Surrogate-model predictions for real and hypothetical materials.

[ML-r²SCAN] YPd3 on AlSb(001): interface energy = 0.0 J/m²